Machine-learning estimates, not calculations

| formula | system | functional | diffusion barrier [eV] |
|---|---|---|---|
| MgO | vacancy-mediated La_Mg (V_Mg partner), q = -1, rock-salt | ML-estimated r2SCAN | 2.99 |